Estimates, from a fitted model

For each compound: ML-estimated electrical resistivity [μΩ cm]; ML-estimated enthalpy of formation [eV/at.]; ML-estimated melting temperature [K]; ML-estimated Debye temperature [kelvin]
PrAgGe = 150 -0.68 1592 286
NaAl0.96Ga0.04Ge (#129) = 1100 -0.28 997 280
ZnFeAs = 180 -0.20 1124 305
AlV2N = 52 -0.83 2094 666
Mo0.96Ca0.04P2 = 80 -0.54 1845 625
NdV2Si2 = 70 -0.63 2063 420
PrCo2Sb2As = 130 -0.63 1420 294
Hf4Ti2O = 73 -0.92 1897 250
PrNi4Sb12 = 90 -0.32 1155 265
GdSiRh3 = 110 -0.90 1829 320
TaGePt = 220 -0.51 1730 253
Ag0.98Zn0.02 = 2.1 0.00 1204 226
VPtO = 130 -1.46 1833 338
In3Sn2Ir2Rh = 71 -0.38 1420 241
Rh0.0388Ir0.9312Te2 = 140 -0.32 1545 226
Ca31Rh20 (#140) = 28 -0.36 1083 243
As4MoRh3 = 250 -0.45 1451 351
NaEu(FeAs)4 = 280 -0.49 1335 259
Y2Br = 140 -1.16 1597 224
Zr3TbMn2C2 = 150 -0.55 1908 363
Lu3Os9Co3Si6Pt5 = 160 -0.57 1981 300
PrBi12Ru4 (#204) = 260 -0.13 1045 169
Mn1.96Co0.04ZnGa = 90 -0.18 1156 341
Zr0.14Nb0.86C = 53 -0.77 3454 771